compound, space group, theory, double refraction at long wavelengths
GaSiAsO5, P21/c, ML-r²SCAN+rVV10 shifted to the HSE06 gap, 0.06
RbTl2Ga3F12, R-3m, ML-r²SCAN shifted to the HSE06 gap, 0.018